Values estimated by a neural network for real and hypothetical materials:

cubic GeLiMgNa in F4̄3m by ML-DFT-r2SCAN -> mean linear CTE at 300 K 29.8 ppm/°C
cubic Fr₂I₆LiLu in Fm3̄m by ML-r2SCAN+rVV10 -> hole effective mass 1.13 m0
monoclinic ordered NaSn₀.₅Ge₀.₅P in Pm by ML-r2SCAN+rVV10 -> average electron effective mass 0.33 m0
Si₃N₄(101̄0) (α-silicon nitride structure)/Cu(111) interface by ML-r2SCAN+rVV10 (remark: this method failed a lab check) -> ideal work of separation 1.94 J/m2
MgZnTe2 in Cm by ML-DFT-r2SCAN -> static dielectric constant ε_0 8.8
Ti3RhP2 in P1 by ML-DFT-r2SCAN -> plasma frequency ω_p 1.66 eV
InFe3Te4 in P3m1 by ML-r2SCAN+rVV10 -> incompressibility 26.5 GPa
melt-quenched amorphous S-Ga-Al-As (25 at.% Ga, 22 at.% Al and 20 at.% As, balance S) by an ML model of a learned potential -> density ρ 3.54 g/cm³